Estimates from a network trained on simulations for possibly hypothetical materials (not simulated directly)

ML-r²SCAN+rVV10 with HSE06 band edges run on monoclinic Al2Ba3As4 [#15], beryllium dopant on an aluminum site (Be_Al) (remark: further charges may be stable) finished: (0/−) charge transition level above the VBM = 0.1 eV
ML-r²SCAN with HSE06 band edges run on Ba2SrY6Ti3O18 [R3], O vacancy (remark: further charges may be stable) finished: (0/−) charge transition level above the VBM = 4.4 eV